| Compound | Symmetry | Theory | Interband part of Im ε(ω) at a photon energy of 1 eV |
|---|---|---|---|
| Ni3La3Sb4 | I-43d, no. 220 | ML-DFT (r2SCAN) | 13.1 |